Surrogate-model predictions

According to surrogate r2SCAN+rVV10, a film of face-centered cubic platinum(111) on P-Ti3AlC(100) has a work per unit area to separate the interface into two free surfaces of 5.33 J m⁻².
According to surrogate r2SCAN+rVV10, a film of tetragonal titanium trialuminide (101) on hexagonal Pt2Ge(11-21) has a work per unit area to separate the interface into two free surfaces of 3.98 J m⁻².
At the surrogate r2SCAN+rVV10 level, a film of cubic Ir3Ge7(110) on hexagonal Hf3Al3C5(0001) shows a work per unit area to separate the interface into two free surfaces of 2.88 J m⁻².
At the surrogate r2SCAN+rVV10 level, the B-terminated magnesium diboride (10−14)/iridium(001) interface (remark: this method has passed no lab check, and failed one on pairs that react) shows a reversible work per unit area to separate the interface into two free surfaces of 4.21 J m⁻².
At the surrogate r2SCAN+rVV10 level, a film of orthorhombic cobalt digermanide (111) on cubic lanthanum(100) shows a work per unit area to separate the interface into two free surfaces of 2.94 J m⁻².
According to surrogate r2SCAN+rVV10, a film of M-GdNbO4(010) on orthorhombic InSbS3(001) has a work per unit area to separate the interface into two free surfaces of 0.3 J m⁻².
At the surrogate r2SCAN+rVV10 level, a film of hexagonal LaGa2(0001) on trigonal magnesium iodide (0001) (remark: this method failed a lab check: work of separation) shows a work per unit area to separate the interface into two free surfaces of 0.72 J m⁻².
According to surrogate r2SCAN+rVV10, a film of cubic gallium arsenide (110) on tetragonal Sr2ZnN2(001) has a work per unit area to separate the interface into two free surfaces of 0.55 J m⁻².